compound  space group  system  theory  remark  result
Te0.84La0.16O1.92 glass  -  -  ML-r²SCAN  a learned potential made the glass  formation energy -1.76 eV per atom
Hf2In  I4/mmm  (103) surface  ML-r²SCAN  -  surface formation energy 1.62 J m⁻²